# Estimates from a network trained on simulations

With ML-HSE06, we obtain for BiAgNi₆Ti₁₀Sr (space group P4/mmm, No. 123) a predicted band gap of 0.00 eV.
With ML-r2SCAN, we obtain for the (202̄1) facet of titanium copper platinum oxide (Ti₅Cu₂PtO₁₄) (space group P6₂22, No. 180) an ionization energy of 6.47 eV.